# Estimates from a network trained on simulations for materials that may not exist (not simulated directly)

Sn7Mn9Pu2LiO8 in Cm by ML-DFT-r2SCAN → G 28.5 GPa